Surrogate-model predictions

cubic GaAs, defect pair of As-site N and Ga-site Ti (N_{As}–Ti_{Ga}) by ML-DFT-HSE06 → pairing energy for neutral pair from neutral constituents (isolated defects minus complex) 0.32 eV
beta-Ga2O3 (C2/m), Ni on Ga's site next to Si on Ga's site by ML-predicted DFT-HSE06 (remark: shallow levels aren't counted) → (0/+1) level relative to the valence band maximum 1.15 eV
baddeleyite-type HfO2, defect pair of Hf-site W and interstitial Li (W_{Hf}–Li_{i}) by ML-estimated DFT-HSE06 (remark: shallow levels aren't counted) → (+1/+2) level relative to the valence band maximum 3.27 eV
cubic InP (F-43m), defect pair of In-site Sr and interstitial Be (Sr_{In}–Be_{i}) by ML-estimated DFT-HSE06 → pairing energy for neutral pair from neutral constituents (isolated defects minus complex) 2.38 eV
diamond-cubic C, interstitial Sc diffusion, triply positive by estimated DFT-r2SCAN → migration barrier 2.44 eV
HfZrO4 (Pc), Br on O's site next to interstitial O, an ordered alloy by ML-predicted DFT-HSE06 → pairing energy for (Br_{O}–O_{i})^+3 from Br_{O}^+1 + O_{i}^+2 (isolated defects minus complex) 0.46 eV
α-Al2O3 (R-3c), Se on O's site next to interstitial Cu by ML-DFT-HSE06 → pairing energy for (Se_{O}–Cu_{i})^-1 from Se_{O}^0 + Cu_{i}^-1 (isolated defects minus complex) 0.88 eV
Si-I, defect pair of interstitial C and interstitial Cr (C_{i}–Cr_{i}) by ML-predicted DFT-HSE06 → pairing energy for EF = Ev + Eg/2 (isolated defects minus complex) 1.64 eV
rutile GeO2 (P42/mnm), Cu on Ge's site next to P on O's site by surrogate DFT-HSE06 → pairing energy for neutral pair from neutral constituents (isolated defects minus complex) 4.08 eV
quartz (SiO2) (P3221), defect pair of Si-site B and Si-site Sr (B_{Si}–Sr_{Si}) by estimated DFT-HSE06 → pairing energy for (B_{Si}–Sr_{Si})^+2 from B_{Si}^0 + Sr_{Si}^+2 (isolated defects minus complex) 1.88 eV
hexagonal La2O3 (P-3m1), Zn on La's site next to interstitial Na by ML-DFT-HSE06 (remark: shallow levels aren't counted) → (-2/0) level's depth below the conduction band minimum 0.66 eV
2H-WSe2 (P63/mmc), Ca on W's site next to Si on W's site by estimated DFT-HSE06 → pairing energy for p-type limit, EF = Ev (isolated defects minus complex) 1.03 eV
wurtzite AlN, defect pair of Al-site Ge and Al-site Na (Ge_{Al}–Na_{Al}) by ML-DFT-HSE06 → pairing energy for (Ge_{Al}–Na_{Al})^-3 from Ge_{Al}^-1 + Na_{Al}^-2 (isolated defects minus complex) -0.5 eV
β-Si3N4, defect pair of N-site O and interstitial Li (O_{N}–Li_{i}) by ML-DFT-HSE06 (remark: shallow levels aren't counted) → (-2/0) level relative to the valence band maximum 4.43 eV
periclase (MgO), defect pair of Mg-site Hf and Mg-site Zr (Hf_{Mg}–Zr_{Mg}) by ML-DFT-HSE06 → pairing energy for (Hf_{Mg}–Zr_{Mg})^+1 from Hf_{Mg}^+1 + Zr_{Mg}^0 (isolated defects minus complex) 0.71 eV
alpha-GaN, defect pair of Ga-site B and interstitial Co (B_{Ga}–Co_{i}) by surrogate DFT-HSE06 → pairing energy for (B_{Ga}–Co_{i})^+1 from B_{Ga}^0 + Co_{i}^+1 (isolated defects minus complex) 0.78 eV
zinc-blende ZnS, interstitial Ga diffusion, triply positive by ML-estimated DFT-r2SCAN → migration barrier 1.39 eV
InGaZnO4 (P2/m), defect pair of In-site Mn and Ga-site Si (Mn_{In}–Si_{Ga}), chemically ordered alloy by estimated DFT-HSE06 → pairing energy for p-type limit, EF = Ev (isolated defects minus complex) -0.51 eV
zircon-type HfSiO4, diffusion of O-site Te via O vacancies, doubly positive by estimated DFT-r2SCAN → migration barrier 3.48 eV
anatase TiO2 (I41/amd), defect pair of interstitial K and a native Ti interstitial (K_{i}–Ti_{i}) by ML-estimated DFT-HSE06 (remark: shallow levels aren't counted) → (+4/+5) level relative to the valence band maximum 2.99 eV
2H-WS2 (P63/mmc), Ga on W's site next to a vacancy of W by estimated DFT-HSE06 → pairing energy for (Ga_{W}–V_{W})^-3 from Ga_{W}^-2 + V_{W}^-1 (isolated defects minus complex) 0.23 eV
monoclinic ZrO2 (P21/c), Ga on Zr's site next to a vacancy of Zr by ML-predicted DFT-HSE06 → pairing energy for Fermi level at the host's own trapped hole's level (isolated defects minus complex) 1.14 eV
c-BAs, defect pair of B-site Na and interstitial C (Na_{B}–C_{i}) by estimated DFT-HSE06 → pairing energy for (Na_{B}–C_{i})^0 from Na_{B}^0 + C_{i}^0 (isolated defects minus complex) 1.68 eV
α-BeO, defect pair of O-site Cl and interstitial Li (Cl_{O}–Li_{i}) by ML-predicted DFT-HSE06 → pairing energy for n-type limit, EF = Ec (isolated defects minus complex) 0.98 eV
zinc-blende GaP, defect pair of Ga-site Y and the Ga vacancy (Y_{Ga}–V_{Ga}) by estimated DFT-HSE06 → pairing energy for (Y_{Ga}–V_{Ga})^0 from Y_{Ga}^0 + V_{Ga}^0 (isolated defects minus complex) 0.43 eV
zinc-blende SiGe, defect pair of Si-site Hf and interstitial H (Hf_{Si}–H_{i}), chemically ordered alloy by surrogate DFT-HSE06 → pairing energy for (Hf_{Si}–H_{i})^+1 from Hf_{Si}^0 + H_{i}^+1 (isolated defects minus complex) 0.37 eV
fluorite CaF2, defect pair of F-site P and the Ca vacancy (P_{F}–V_{Ca}) by ML-estimated DFT-HSE06 (remark: shallow levels aren't counted) → (-3/-2) level relative to the valence band maximum 6.38 eV
cubic Sc2O3 (Ia-3), defect pair of Sc-site Al and Sc-site Sn (Al_{Sc}–Sn_{Sc}) by ML-predicted DFT-HSE06 → pairing energy for neutral pair from neutral constituents (isolated defects minus complex) 0.12 eV
zinc-blende ZnSe (F-43m), Be on Zn's site next to P on Se's site by ML-estimated DFT-HSE06 (remark: shallow levels aren't counted) → (-1/+1) level relative to the valence band maximum 0.33 eV
wurtzite ZnO (P63mc), As on O's site next to In on Zn's site by ML-DFT-HSE06 (remark: shallow levels aren't counted) → (+1/+2) level relative to the valence band maximum 0.38 eV
CuAu-I ordered InGaAs2 (P-4m2), defect pair of Ga-site Ge and Ga-site P (Ge_{Ga}–P_{Ga}), chemically ordered alloy by ML-estimated DFT-HSE06 → pairing energy for (Ge_{Ga}–P_{Ga})^+2 from Ge_{Ga}^+1 + P_{Ga}^+1 (isolated defects minus complex) -0.23 eV
cubic Y2O3 (Ia-3), Sn on Y's site next to interstitial H by ML-estimated DFT-HSE06 → pairing energy for (Sn_{Y}–H_{i})^0 from Sn_{Y}^+1 + H_{i}^-1 (isolated defects minus complex) 0.88 eV